# Estimates from a network trained on simulations

crystal  case  method  solution energy relative to the elemental solute [eV]
3C-metallic silver  dilute limit of Se doping  ML-r2SCAN  0.14